Surrogate-model predictions

monoclinic Ga2O3, As(Ga)-N(O) pair
functional: ML-predicted HSE06
binding energy (positive if they attract) (As_Ga(0) + N_O(-1) → As_Ga–N_O(-1)): 0.3 eV

cubic Y2O3, Ge(Y)-C(i) pair
functional: ML-HSE06
binding energy (positive if they attract) (between neutral defects): 2.46 eV

monoclinic ZrO2, Ti(Zr)-Co(i) pair
functional: surrogate HSE06
binding energy (positive if they attract) (Fermi level at mid-gap): 0.34 eV

tungstenite (WS2) (P63/mmc, No. 194), Al(W)-Si(W) pair
functional: ML-estimated HSE06
binding energy (positive if they attract) (Al_W(-2) + Si_W(-1) → Al_W–Si_W(-3)): -0.31 eV

zinc-blende Si0.5Ge0.5, S(Si)-Fe(i) pair, chemically ordered alloy
functional: estimated HSE06
binding energy (positive if they attract) (S_Si(+1) + Fe_i(0) → S_Si–Fe_i(+1)): 0.36 eV

alpha-quartz SiO2 (P3221, No. 154), Ga(Si)-Se(O) pair
functional: ML-estimated HSE06
binding energy (positive if they attract) (Fermi level at the valence band's top): 4.37 eV

ZrSiO4 (I41/amd, No. 141), Mg(Zr)-Ta(Si) pair
functional: ML-estimated HSE06
binding energy (positive if they attract) (Mg_Zr(-2) + Ta_Si(0) → Mg_Zr–Ta_Si(-2)): 0.38 eV

monoclinic HfO2 (P21/c, No. 14), Li(Hf)-Zr(Hf) pair
functional: ML-predicted HSE06
binding energy (positive if they attract) (Li_Hf(+1) + Zr_Hf(0) → Li_Hf–Zr_Hf(+1)): 0.01 eV

HfZrO4 (Pc), Al on Hf's site next to S on O's site, an ordered alloy
functional: ML-predicted HSE06
binding energy (positive if they attract) (Al_Hf(-1) + S_O(+2) → Al_Hf–S_O(+1)): 1.79 eV

GaN, Al(Ga)-Ti(Ga) pair
functional: ML-HSE06
binding energy (positive if they attract) (Al_Ga(0) + Ti_Ga(0) → Al_Ga–Ti_Ga(0)): 0.01 eV

h-BN, C(N)-Mg(B) pair
functional: ML-HSE06
binding energy (positive if they attract) (C_N(0) + Mg_B(0) → C_N–Mg_B(0)): 1.25 eV

Si, Bi(Si)-Cl(i) pair
functional: ML-HSE06
binding energy (positive if they attract) (Fermi level at the conduction band's bottom): 0.58 eV

InGaZnO4 (P2/m, No. 10), Ag(Zn)-Hf(Ga) pair, chemically ordered alloy
functional: ML-estimated HSE06
binding energy (positive if they attract) (Fermi level at mid-gap): 0.47 eV

beta-Si3N4 (P63/m), Zn on Si's site next to interstitial Li
functional: surrogate HSE06
binding energy (positive if they attract) (between neutral defects): 5.55 eV

Si2N2O (Cmc21, No. 36), C(N)-Zn(Si) pair
functional: ML-HSE06
binding energy (positive if they attract) (Fermi level at mid-gap): -0.64 eV

sapphire (Al2O3), Hf(Al)-Ni(i) pair
functional: ML-estimated HSE06
binding energy (positive if they attract) (Hf_Al(+1) + Ni_i(+2) → Hf_Al–Ni_i(+3)): -0.89 eV

hexagonal GeO2, Sn(Ge)-Ti(Ge) pair
functional: ML-HSE06
binding energy (positive if they attract) (between neutral defects): -0.02 eV

cubic Sc2O3, Si dopant on a Sc site paired with a Na dopant on a Sc site
functional: ML-estimated HSE06
binding energy (positive if they attract) (Na_Sc(0) + Si_Sc(+1) → Na_Sc–Si_Sc(+1)): 0.88 eV

GaAs, Li(Ga)-V(Ga) pair
functional: ML-estimated HSE06
binding energy (positive if they attract) (between neutral defects): 1.08 eV

beta-SiC, Cl(i)-F(i) pair
functional: ML-HSE06
binding energy (positive if they attract) (Cl_i(+1) + F_i(-1) → Cl_i–F_i(0)): 1.31 eV

rutile SnO2 (P42/mnm), Ca on Sn's site next to Zr on Sn's site
functional: ML-predicted HSE06
binding energy (positive if they attract) (Ca_Sn(-1) + Zr_Sn(0) → Ca_Sn–Zr_Sn(-1)): 0.5 eV

Ge, Ag(Ge)-Te(Ge) pair
functional: ML-estimated HSE06
binding energy (positive if they attract) (between neutral defects): 2.38 eV

AlN, O(N)-Te(N) pair
functional: estimated HSE06
binding energy (positive if they attract) (O_N(-1) + Te_N(+1) → O_N–Te_N(0)): 1.54 eV

C (Fd-3m, No. 227), B(C)-Si(C) pair
functional: ML-predicted HSE06
binding energy (positive if they attract) (B_C(-1) + Si_C(0) + 2 h⁺ → B_C–Si_C(+1)): 0.58 eV

Cu2O (Pn-3m, No. 224), N(O)-Fe(i) pair
functional: ML-HSE06
binding energy (positive if they attract) (N_O(-1) + Fe_i(+1) → N_O–Fe_i(0)): 0.94 eV

c-In2O3, As(In)-La(In) pair
functional: ML-predicted HSE06
binding energy (positive if they attract) (As_In(0) + La_In(0) → As_In–La_In(0)): 0.4 eV

InP, Si(P)-Zn(In) pair
functional: ML-HSE06
binding energy (positive if they attract) (Si_P(-1) + Zn_In(-1) + 3 h⁺ → Si_P–Zn_In(+1)): 0.36 eV

GaSb, F(Sb)-Ti(Ga) pair
functional: estimated HSE06
binding energy (positive if they attract) (between neutral defects): 0.92 eV

wurtzite ZnO (P63mc), C on O's site next to Mg on Zn's site
functional: ML-HSE06
binding energy (positive if they attract) (C_O(+2) + Mg_Zn(0) → C_O–Mg_Zn(+2)): -0.09 eV

alpha-CaF2, Cr(i)-Cr(i) pair
functional: ML-predicted HSE06
binding energy (positive if they attract) (Cr_i(0) + Cr_i(+1) → Cr_i–Cr_i(+1)): 0.85 eV

zinc-blende AlAs (F-43m), La on Al's site next to interstitial H
functional: estimated HSE06
binding energy (positive if they attract) (La_Al(0) + H_i(-1) → La_Al–H_i(-1)): 0.27 eV